Machine-learning estimates, not calculations

We ran estimated HSE06 on a complex of substitutional Ti on the Hf sublattice and substitutional W on the Si sublattice in hafnon, HfSiO4 (remark: shallow levels aren't counted) and found that its -3/-4 thermodynamic level (from VBM) is 7.03 eV. When a single Sr atom replacing B as a nearest neighbour of one B atom in place of a host N atom in h-BN is calculated with ML-estimated HSE06 (remark: shallow levels aren't counted), the -2/-3 charge-state transition energy above the VBM is 5.18 eV.